Approximate values from a learned model:

ML-r2SCAN with HSE06 band edges gives a LaPd$_{5}$/Si(111) Schottky junction (remark: this method failed a lab check) an electron barrier of 0.61 eV.
ML-r2SCAN with HSE06 band edges gives a PdCoO$_{2}$/3C-SiC(110) Schottky junction (remark: this method failed a lab check) an electron barrier of 0.38 eV.
ML-r2SCAN with HSE06 band edges gives a NiZn/AlGaN$_{2}$(000-1) Schottky junction (remark: this method failed a lab check) an electron barrier of 2.40 eV.
ML-r2SCAN with HSE06 band edges gives a BaGe/SiGe(100) Schottky junction (remark: this method failed a lab check) an electron barrier of 0.59 eV.
ML-r2SCAN with HSE06 band edges gives a HfSn/Ge(110) Schottky junction (remark: this method failed a lab check) an electron barrier of 0.49 eV.
ML-r2SCAN with HSE06 band edges gives an Y$_{3}$Au$_{2}$/CdS(10-10) Schottky junction (remark: this method failed a lab check) an electron barrier of -0.11 eV.
ML-r2SCAN with HSE06 band edges predicts that a BaGe/Si(100) Schottky junction (remark: this method failed a lab check) has an electron barrier of 0.36 eV.
ML-r2SCAN with HSE06 band edges gives an YAg/6H-SiC(000-1) Schottky junction (remark: this method failed a lab check) an electron barrier of 1.77 eV.
ML-r2SCAN with HSE06 band edges predicts that a TiH$_{2}$/ZnO(000-1) Schottky junction (remark: this method failed a lab check) has an electron barrier of 0.05 eV.
ML-r2SCAN with HSE06 band edges gives a Ti$_{2}$Ga/GaP(110) Schottky junction (remark: this method failed a lab check) an electron barrier of 1.07 eV.
ML-r2SCAN with HSE06 band edges gives a PtTe/AlN(10-10) Schottky junction (remark: this method failed a lab check) an electron barrier of 3.16 eV.
ML-r2SCAN with HSE06 band edges gives a ScZn$_{12}$/Si(110) Schottky junction (remark: this method failed a lab check) an electron barrier of 0.47 eV.
ML-r2SCAN with HSE06 band edges predicts that a Mo$_{8}$P$_{5}$/ZnO(0001) Schottky junction (remark: this method failed a lab check) has an electron barrier of -0.17 eV.
ML-r2SCAN with HSE06 band edges predicts that LaIr5 on InGaAs2(001) (remark: this method failed a lab check) has an electron barrier of -0.22 eV.
ML-r2SCAN with HSE06 band edges predicts that Mg2Au on α-Ga2O3(0001) (remark: this method failed a lab check) has an electron barrier of 0.06 eV.
ML-r2SCAN with HSE06 band edges predicts that a C$_{49}$-TiSi$_{2}$/β-Ga$_{2}$O$_{3}$(100) Schottky junction (remark: this method failed a lab check) has an electron barrier of 0.19 eV.
ML-r2SCAN with HSE06 band edges gives a Sc$_{5}$Si$_{3}$/c-BN(001) Schottky junction (remark: this method failed a lab check) an electron barrier of 3.20 eV.
ML-r2SCAN with HSE06 band edges gives a TiAl$_{3}$/InP(100) Schottky junction (remark: this method failed a lab check) an electron barrier of 0.22 eV.
ML-r2SCAN with HSE06 band edges gives Ta2B on Si(001) (remark: this method failed a lab check) an electron barrier of 0.37 eV.
ML-r2SCAN with HSE06 band edges predicts that a NbAu$_{2}$/BeTe(001) Schottky junction (remark: this method failed a lab check) has an electron barrier of 1.94 eV.
ML-r2SCAN with HSE06 band edges predicts that Zr6FeAl2 on InGaP2(001) (remark: this method failed a lab check) has an electron barrier of 0.67 eV.
ML-r2SCAN with HSE06 band edges gives a PdSn$_{4}$/Si(111) Schottky junction, with segregated As (remark: this method failed a lab check) an electron barrier of 0.51 eV.
ML-r2SCAN with HSE06 band edges predicts that a PdZn/Ge(110) Schottky junction (remark: this method failed a lab check) has an electron barrier of 0.55 eV.
ML-r2SCAN with HSE06 band edges gives an Au/AlN(10-10) Schottky junction (remark: this method failed a lab check) an electron barrier of 3.22 eV.